crystal	space group	method	remark	result
CuORb	I4/mmm, #139	ML-r²SCAN+U	-	elastic constant (C44) 11.7 GPa
Ag<sub>2</sub>GeY<sub>4</sub>Zn	R-3m, #166	ML-r²SCAN	probably metallic, and in good metals electrons carry most of the heat	minimum lattice thermal conductivity 0.607 W/(m K)